Machine-learning estimates, not calculations

formula	system	theory	remark	-1/-2 level below the conduction band minimum [eV]
sapphire (Al2O3)	Fe substituting for Al in the first coordination shell of one Fe atom in place of a host Al atom	ML-HSE06	shallow levels aren't counted	3.34